Estimates for ideal, clean interfaces

tetragonal Sn(100) on a monoclinic Pt5Se4(001) substrate was studied in surrogate r2SCAN+rVV10, where its work per unit area to separate the interface into two free surfaces equals 1.22 J m⁻².